La0.5Bi0.5InO3/Ba0.5Sr0.5TiO3 on PbZr0.25Ti0.75O3(001) was studied in an ML model of a dielectric-dependent hybrid + SOC (remark: this method failed a lab check), where its barrier height for holes going from the first layer to the second layer equals 0.50 eV.
Within an ML model of a dielectric-dependent hybrid + SOC, KNb0.5Sb0.5O3/CaZrO3 on Sr0.5Ca0.5SnO3(001) (remark: this method failed a lab check) is found to have a barrier height for holes going from the first layer to the second layer of 0.06 eV.
the junction between YInO3 and Ba0.5Pb0.5ZrO3, strained to Ag0.5Na0.5Ta0.75Nb0.25O3 (001) was studied in an ML model of a dielectric-dependent hybrid + SOC (remark: this method failed a lab check), where its barrier height for holes going from the first layer to the second layer equals -0.42 eV.
Within an ML model of a dielectric-dependent hybrid + SOC, the junction between Ba0.5Ca0.5SnO3 and LaScO3, strained to SrTiO3 (001) (remark: this method failed a lab check) is found to have a barrier height for holes going from the first layer to the second layer of -0.90 eV.
the junction between β-Al1.25In0.25Ga0.5O3 and β-(Al0.75Ga0.25)2O3, strained to β-Al0.75Ga1.25O3 (−201) was studied in an ML model of a dielectric-dependent hybrid + SOC (remark: this method failed a lab check), where its barrier height for holes going from the first layer to the second layer equals 0.36 eV.
Within an ML model of a dielectric-dependent hybrid + SOC, KTaO3/BaSnO3 on BaTiO3(001) (remark: this method failed a lab check) is found to have a barrier height for holes going from the first layer to the second layer of 0.35 eV.
the junction between β-Al0.25In0.25Ga1.5O3 and β-Al0.5In0.5GaO3, strained to β-Al1.5Ga0.5O3 (−201) was studied in an ML model of a dielectric-dependent hybrid + SOC (remark: this method failed a lab check), where its barrier height for holes going from the first layer to the second layer equals -0.30 eV.
Within an ML model of a dielectric-dependent hybrid + SOC, the junction between NaSb0.25Nb0.75O3 and NaSbO3, strained to Ba0.5Sr0.5TiO3 (001) (remark: this method failed a lab check) is found to have a barrier height for holes going from the first layer to the second layer of 0.42 eV.
Within an ML model of a dielectric-dependent hybrid + SOC, the junction between β-AlIn0.25Ga0.75O3 and β-AlGaO3, strained to β-Ga2O3 (−201) (remark: this method failed a lab check) is found to have a barrier height for holes going from the first layer to the second layer of 0.14 eV.
the junction between β-(In0.125Ga0.875)2O3 and β-(Al0.75In0.25)2O3, strained to β-Al0.25Ga1.75O3 (010) was studied in an ML model of a dielectric-dependent hybrid + SOC (remark: this method failed a lab check), where its barrier height for holes going from the first layer to the second layer equals 0.20 eV.
Within an ML model of a dielectric-dependent hybrid + SOC, the junction between β-Al1.5In0.25Ga0.25O3 and β-(Al0.375Ga0.625)2O3, strained to β-Al0.25Ga1.75O3 (010) (remark: this method failed a lab check) is found to have a barrier height for holes going from the first layer to the second layer of -0.22 eV.
the junction between CaSnO3 and SrTiO3, strained to AgNbO3 (001) was studied in an ML model of a dielectric-dependent hybrid + SOC (remark: this method failed a lab check), where its barrier height for holes going from the first layer to the second layer equals -1.10 eV.
Within an ML model of a dielectric-dependent hybrid + SOC, the junction between β-Al0.25In0.25Ga1.5O3 and β-(Al0.75In0.25)2O3, strained to β-Ga2O3 (001) (remark: this method failed a lab check) is found to have a barrier height for holes going from the first layer to the second layer of 0.29 eV.
the junction between β-(In0.25Ga0.75)2O3 and β-Al0.25In0.25Ga1.5O3, strained to β-Al0.5Ga1.5O3 (−201) was studied in an ML model of a dielectric-dependent hybrid + SOC (remark: this method failed a lab check), where its barrier height for holes going from the first layer to the second layer equals 0.21 eV.
the junction between PbTiO3 and K0.5Ag0.5TaO3, strained to SrSnO3 (001) was studied in an ML model of a dielectric-dependent hybrid + SOC (remark: this method failed a lab check), where its barrier height for holes going from the first layer to the second layer equals 0.89 eV.
Within an ML model of a dielectric-dependent hybrid + SOC, the junction between KTa0.25Sb0.75O3 and KTa0.5Nb0.5O3, strained to PrScO3 (001) (remark: this method failed a lab check) is found to have a barrier height for holes going from the first layer to the second layer of -0.32 eV.